| Crystal | Space group | Theory | Remark | Result |
|---|---|---|---|---|
| HfO2 covered by Ru3Ti | - | ML-r2SCAN | a learned potential made the glass | rigid work of separation 2.7 J/m2 |
| Ba2InO6Pa | I4/m | ML-r2SCAN | without LO-TO splitting | highest optical phonon frequency at Γ 740 cm^-1 |
| GaO2 | P-3m1 | ML-r²SCAN+U | - | bulk modulus B0 99 GPa |
| Br3Cs2NaS9 | P3m1 | ML-r²SCAN+rVV10 | - | electron band mass 1.4 m₀ |
| Cu3Mo3O18RuW2 | P2_12_12 | ML-HSE06 | - | estimated E_gap 1.3 eV |
| Ca2Mn2P2C | C2/m | ML-r2SCAN | - | shear modulus μ 45 GPa |
| BaMn2P2 | I4/mmm | ML-r²SCAN+rVV10 | - | shear modulus μ 38 GPa |
| Ge4MgO12PdSn2 | P-1 | ML-r²SCAN+U and HSE06 | - | static dielectric constant 9 |
| Ag7KSe20Si8 | P-4m2 | ML-r²SCAN+rVV10 | - | electron band mass 0.3 m₀ |
| Al2Ge2O7 | P3m1 | ML-r²SCAN+rVV10 | - | hole mass 4 m₀ |
| Cs4Ge2SrZn | I-4 | ML-r²SCAN+rVV10 | - | average lattice thermal conductivity κL at 300 K without isotope scattering (Boltzmann transport equation, r2SCAN) 0.4 W m-1 K-1 |
| AlKP2S6 | Fdd2 | ML-r²SCAN+rVV10 | - | bulk modulus B0 21 GPa |